Estimates, from a fitted model

Columns: ML-estimated thermal expansion coefficient [10⁻⁶ K⁻¹]; ML-estimated formation enthalpy [eV/atom]
MoNaH₃O₅ | 24.4 -1.59
Ti₀.₃Cr₂.₇ | 8.1 0.02
CuAs3O4 | 18.1 -1.06
In6SnTe10 | 13.1 -0.39
Tb1.2Sm0.8Te3 | 13.5 -1.63
Cs3Mo0.06W0.94O8 | 37.4 -1.46
Ni₃Bi₄Dy₃ | 13.5 -0.68
GaPr₂N₃ | 9.6 -1.30
CrNa₆F₉ | 28.4 -3.02
BaH₂Se₂S₈ (P2₁/c) | 22.6 -0.42
Zr₂BSe | 8.2 -1.25
HfO₀.₉N₀.₁ | 7.3 -2.75
Zr0.97Hf0.03C0.96 | 7.0 -1.07
Mg₃CdCa₃N₂O₁₂ | 14.7 -2.24
Se₀.₃₅V₀.₆₅ | 12.3 -0.60
TiN₀.₄₇O₀.₄₇ | 10.1 -2.25